Surrogate-model predictions for materials that may not exist

| Formula | Symmetry | Case | Functional | Remark | Result |
|---|---|---|---|---|---|
| TiZr2C3 | No. 71 | - | ML-r²SCAN | - | magnetic moment 0.000 μB/atom |
| PbCaBaFr3Cl9 | No. 2 | - | ML-r2SCAN + spin-orbit coupling | - | conduction spin splitting coefficient α 0.0000 eV Å |
| Pd5Mn | No. 65 | - | ML-r²SCAN | - | vibrational free energy (50 K) 26.7 meV/atom |
| MgMoN2O6 | No. 2 | for T = 300 K | ML-r2SCAN+U | - | lattice thermal conductivity in 100 nm grains 4.20 W/(m K) |
| ZnCuNiSc | No. 216 | - | ML-r²SCAN | - | Poisson ratio 0.355 |
| NiLiNa5C2O8 | No. 15 | - | ML-r2SCAN+U | - | vibrational free energy (100 K) 79.7 meV/atom |
| indium mononitride | No. 225 | H_i, in the growth environment that most promotes this defect | ML-r2SCAN with HSE06 band edges | further charges may be stable | formation energy with Fermi level at valence band top (charge +1) 0.00 eV |
| MoIrZn | Imm2 | - | ML-r²SCAN | - | states at Fermi level 0.406 per eV per atom |
| Ba3Mg4Be9Zn6Te20S3 | Ima2 | - | ML-r²SCAN | - | largest shear thickness coupling k2 0.8 % |
| AgAl3Ti2Li2GeSe12 | No. 82 | for T = 300 K | ML-r2SCAN+rVV10 | - | isochoric heat capacity 1.53 MJ/(m³ K) |
| CuBi2CaBa2F14 | No. 15 | - | ML-r²SCAN | - | electron density of states mass 18.9 m_e |
| Zr3CdPo7 | No. 148 | - | ML-r2SCAN+U shifted to the HSE06 gap | - | refractive index at 589 nm 3.83 |